# Neural-network predictions for possibly hypothetical materials

ML-DFT-r2SCAN run on Cu9Ni3Ru2Au6 [P4/mmm] finished: estimated band gap = 0.00 eV